Approximate values: calculated results with some random noise added.

We consider N on O's site next to N on O's site in HfSiO4 (I41/amd), for which the approximate r2SCAN lowest energy found at a separation of 3.36 Å relative to the nearest-neighbor pair (charge state -2) is about -0.10 eV.
According to approximate r2SCAN+rVV10, the ideal work of separation (unrelaxed) for PdS$_{2}$ monolayer contacted by NbSe$_{2}$ equals about 0.8 J m-2.
The lowest energy found at a separation of 3.85 Å relative to the nearest-neighbor pair (charge state 0) that approximate r2SCAN assigns to In on Si's site next to N on Si's site in diamond cubic Si (Fd-3m) is 1.38 eV.
The valence band step from Ge to Cd$_{0.25}$Mg$_{0.75}$S$_{0.875}$Se$_{0.125}$ obtained with approximate HSE06 with spin–orbit coupling for the interface of Cd$_{0.25}$Mg$_{0.75}$S$_{0.875}$Se$_{0.125}$ with Ge, pseudomorphic on Ge(110) is about -2.60 eV.
The approximate r2SCAN data give the impurity segregation energy (interface minus bulk Al$_{0.25}$Ga$_{0.75}$N) for antimony occupying the nitrogen site at the boundary between the Al$_{0.25}$Ga$_{0.75}$N layer and the underlying GaN(0001) (0.71 × 10¹⁴ atoms per square centimeter) as -0.36 eV.
Note that the approximate r2SCAN+rVV10 with HSE06 band edges conduction band step from PtO$_{2}$ to Sb$_{2}$Te$_{3}$ for a Sb$_{2}$Te$_{3}$/PtO$_{2}$ van der Waals heterostructure is about -0.28 eV.
The approximate HSE06 value of the binding energy of the complex for neutral defects (isolated defects minus complex) for a substitutional P impurity complexed with the C interstitial in silicon is about 1.27 eV.
For S on the O site complexed with an O vacancy in quartz (silica) (No. 154), approximate HSE06 gives the binding energy of the complex for neutral defects (isolated defects minus complex) as about 0.74 eV.
The predicted [0 0 1] migration barrier for Zr hopping between interstitial positions in germanium dioxide (No. 152, α-quartz, charge state +4), using approximate r2SCAN, is 1.03 eV.
Using approximate HSE06, we find that the E(3−/5−) - E$_{VBM}$ for C on the O site complexed with Ta on the Hf site in HZO (No. 7, atomically ordered alloy) (remark: some electrons of C_O–Ta_Hf(-5) may be the host's own) is about 5.37 eV.
With the approximate HSE06 functional, the interfacial segregation energy (Ge bulk reference) for Tl replacing Ge or Si at the interface between Ge and the Si(001) substrate (1.69 × 10¹⁴ atoms per square centimeter) works out to 0.11 eV.
Result for carbon occupying the nitrogen site at the boundary between the In$_{0.25}$Ga$_{0.75}$N layer and the underlying GaN(0001) (2.85 × 10¹⁴ atoms per square centimeter), approximate HSE06 level, impurity segregation energy (interface minus bulk GaN): about -0.1 eV.
